Surrogate-model predictions

Ag3Sn(001)/Ta3B2(110)
functional: estimated r2SCAN+rVV10
work of separation per unit area: 3 J/m^2

NbSe3(001)/Rb2PbCl6(100)
functional: estimated r2SCAN+rVV10
remark: this method failed a lab check: work of separation
work of separation per unit area: 0.24 J/m^2

Mo2C(111)/TlI(001)
functional: estimated r2SCAN+rVV10
remark: this method failed a lab check: work of separation
work of separation per unit area: 1.27 J/m^2

Hf5Te4(110)/Co2FeSi(100)
functional: estimated r2SCAN+rVV10
work of separation per unit area: 2.22 J/m^2

Hf3Ge(100)/PtSb(10-10)
functional: estimated r2SCAN+rVV10
work of separation per unit area: 3.12 J/m^2

Pt2B(0001)/LaYO3(110)
functional: estimated r2SCAN+rVV10
remark: this method failed a lab check: work of separation
work of separation per unit area: 1.58 J/m^2

P63mc CdSe(11-20) on Fm-3m NdN(100)
functional: estimated r2SCAN+rVV10
work of separation per unit area: 0.72 J/m^2

MoSi2(101)/Sr(10-10)
functional: estimated r2SCAN+rVV10
work of separation per unit area: 2.1 J/m^2

Ag(110)/CdBr2(0001) [4H polytype]
functional: estimated r2SCAN+rVV10
remark: this method failed a lab check: work of separation
work of separation per unit area: 0.42 J/m^2

CoPt(100)/TiSi2(021) (Cmcm)
functional: estimated r2SCAN+rVV10
work of separation per unit area: 4.71 J/m^2

ScGe2(010)/MgGeO3(110)
functional: estimated r2SCAN+rVV10
remark: this method failed a lab check: work of separation
work of separation per unit area: 1.32 J/m^2

P4/nmm InBi(001) on P4/mmm TaRu(101)
functional: estimated r2SCAN+rVV10
work of separation per unit area: 2.05 J/m^2

Hf2S(0001)/Al4C3(0001)
functional: estimated r2SCAN+rVV10
remark: this method failed a lab check: work of separation
work of separation per unit area: 3.13 J/m^2

Pm-3m HoTl(111) on P-31c Ti3O(10-10)
functional: estimated r2SCAN+rVV10
work of separation per unit area: 2.77 J/m^2

Ta2N(10-10)/Fe3Al2Si4(010)
functional: estimated r2SCAN+rVV10
work of separation per unit area: 3.42 J/m^2

Pr(0001)/TiO2(100) (P42/mnm)
functional: estimated r2SCAN+rVV10
remark: this method failed a lab check: work of separation
work of separation per unit area: 1.91 J/m^2

Cu3Au(111) in contact with Y-terminated aluminium diboride-type YB2(0001)
functional: estimated r2SCAN+rVV10
remark: this method has passed no lab check, and failed one on pairs that react
interface separation energy: 2.93 J/m^2

Zr(10-10)/Cu2ZnGeS4(103)
functional: estimated r2SCAN+rVV10
remark: this method failed a lab check: work of separation
work of separation per unit area: 3.36 J/m^2

CuPd(110) in contact with wurtzite-type AlN(10−10)
functional: estimated r2SCAN+rVV10
remark: this method failed its lab check
interface separation energy: 2.47 J/m^2

Ta2C(0001)/Cr(111)
functional: estimated r2SCAN+rVV10
work of separation per unit area: 3.93 J/m^2

P-31m PbSb2O6(10-12) on Cmcm Ta3N5(110)
functional: estimated r2SCAN+rVV10
work of separation per unit area: 1.47 J/m^2

Er(10-10)/TiO2(101) (I41/amd)
functional: estimated r2SCAN+rVV10
remark: this method failed a lab check: work of separation
work of separation per unit area: 2.98 J/m^2

Bi2O2Te(101)/NaF(100)
functional: estimated r2SCAN+rVV10
work of separation per unit area: 0.31 J/m^2

W(110) in contact with calcium hexaboride-type LaB6(111)
functional: estimated r2SCAN+rVV10
remark: this method has passed no lab check, and failed one on pairs that react
interface separation energy: 3.39 J/m^2

P63/mmc Ta3AlC2(0001) on Fdd2 PtF4(010)
functional: estimated r2SCAN+rVV10
remark: this method failed a lab check: work of separation
work of separation per unit area: 5.79 J/m^2

I4/mcm CuAl2(110) on Cmcm ScSi(111)
functional: estimated r2SCAN+rVV10
work of separation per unit area: 2.03 J/m^2

Ni(100)/Al(100)
functional: estimated r2SCAN+rVV10
work of separation per unit area: 4.76 J/m^2

Nb5Te4(110)/GdGaO3(100)
functional: estimated r2SCAN+rVV10
remark: this method failed a lab check: work of separation
work of separation per unit area: 0.87 J/m^2

Ir3Si(001)/Pd3B(001)
functional: estimated r2SCAN+rVV10
work of separation per unit area: 3.94 J/m^2

CoSn(0001)/NdCd(111)
functional: estimated r2SCAN+rVV10
work of separation per unit area: 3.35 J/m^2

TiAlN2(001) [rock salt (100)]/BaAg2(011)
functional: estimated r2SCAN+rVV10
work of separation per unit area: 1.08 J/m^2

Pm-3n Mo3Ga(100) on I4/mcm Mo5Si3(100)
functional: estimated r2SCAN+rVV10
work of separation per unit area: 4.69 J/m^2